ML-DFT-r2SCAN gives SnTiZrP (P6_3mc, No. 186) an interband contribution to ε2 at 0.5 eV of 46.